Machine-learning estimates, not calculations

Calculations on a complex of a single P atom replacing O and a vacancy on the O sublattice at nearest-neighbour separation in ferroelectric orthorhombic HfO2 with ML-estimated HSE06 (remark: shallow levels aren't counted) yield a thermodynamic charge transition level (-1/-3) from the valence band of 5.47 eV.
Calculations on La on Ga's site next to Y on Ga's site in wurtzite GaN with estimated HSE06 yield a fixed-charge binding energy for La_Ga(+1) + Y_Ga(0) → La_Ga–Y_Ga(+1) of 0 eV.
With ML-HSE06, we obtain for a single Sn atom replacing C and interstitial O on neighbouring sites in 4H-SiC [P63mc] (remark: shallow levels aren't counted) a transition level for +1/0 relative to the VBM of 1.07 eV.
With ML-estimated HSE06, we obtain for a nearest-neighbor pair of interstitial N and W on the Zr site in monoclinic ZrO2 [P21/c] (remark: shallow levels aren't counted) a transition level above valence band (-2/-3) of 4.96 eV.
With ML-estimated HSE06, we obtain for the Ga_Al-N_O pair in corundum (Al2O3) (remark: shallow levels aren't counted) a 0/-1 thermodynamic level (from VBM) of 2.84 eV.